YScPt$_{2}$Ge$_{2}$ [P$\bar{3}$m1] was studied in ML-r2SCAN, where its elastic constant (C13) equals 71 GPa.